Approximate values: calculated results with some random noise added.

When substitutional N on the As or P site at the In0.5Ga0.5P/GaAs(001) heterointerface (at a coverage of 1.56 × 10¹⁴ atoms cm⁻²) is treated with approximate r2SCAN, the E(solute at interface) − E(solute in bulk GaAs) is -0.31 eV.
The approximate HSE06 prediction for the association energy (isolated defects minus complex) for neutral defects of the N–S complex (N_i–S_N) in aluminium nitride (AlN) is 3.3 eV.
At the approximate HSE06 level, the highest saddle-point energy for solute jumps for the Zr–vacancy pair moving on the Hf sublattice in monoclinic hafnium(IV) oxide (P21/c, No. 14, 4- charge state) is about 2.9 eV.
Within the approximate HSE06 approximation, the association energy (isolated defects minus complex) for (C_N-Sn_Ga)• from C_N× + Sn_Ga• for C on N's site next to Sn on Ga's site in wurtzite GaN (P63mc) takes the value about 0.23 eV.
What does approximate PBE0 give for the association energy (isolated defects minus complex) for (V_O-H_i)••• from V_O•• + H_i• of a vacancy of O next to interstitial H in alpha-Al2O3 (R-3c)? about 0.26 eV.
If you need the ΔE_c (top layer relative to the bottom layer) for monolayer SnSe2 stacked on monolayer HfS2, approximate r2SCAN+rVV10 with HSE06 band edges gives about 0.01 eV.
For the bulk-to-site segregation energy for Ga for Ge in the film (site 15, with 5 Ti, 2 Ge and 2 Si as neighbours) at a contact of amorphous Ti0.50(Si,Ge)0.50 on Si0.5Ge0.5, wide sample 4, the approximate r2SCAN (VASP, relaxed) value is -0.42 eV.
Result for the Si/Si0.75Ge0.25(001) heterostructure with Tl replacing an interfacial Ge or Si atom (at a coverage of 1.66 × 10¹⁴ atoms cm⁻²) (remark: the alloy is an ordered stand-in), approximate HSE06 level, E(solute at interface) − E(solute in bulk Si0.75Ge0.25): 0.0 eV.
The approximate HSE06 association energy (isolated defects minus complex) for neutral defects for the Ti–N complex (TiMo–NS) in 2H-moly disulfide (P63/mmc, No. 194) is about 0.20 eV.
According to approximate r2SCAN+rVV10 with HSE06 band edges, the ΔE_v (bottom layer relative to the top layer) for monolayer Mo0.5W0.5Se2 stacked on monolayer MoTe2 (remark: this method failed a lab check: barrier for holes) equals about 0.51 eV.
Q: What is the approximate HSE06 + spin-orbit coupling ΔE_c (second layer relative to the first layer) for Ge/In0.125Al0.375Ga0.5As on Ge(110) (remark: this method failed a lab check: barrier for electrons)? A: about 0.11 eV.
